According to ML-r²SCAN, NaBF4 in Pnma has an estimated direct band gap deformation potential ∂Eg,dir/∂ln V of -5.24 eV.

At the ML-r2SCAN+rVV10 shifted to the HSE06 gap level, Rb₂NaTlSb₂ in Ibam shows a direct contribution to the absorption coefficient at 589 nm of 27.8 per μm.

According to ML-r2SCAN shifted to the HSE06 gap, Sc₄Zr₃O₁₂ in P1̄ has a direct contribution to the absorption coefficient at 589 nm of 0.0 per μm.

According to ML-r2SCAN+U and HSE06, ZnFe₂SiMo₂O₁₀ in C2/m has an integrated molar absorption coefficient of the strongest IR band of 2205 km/mol.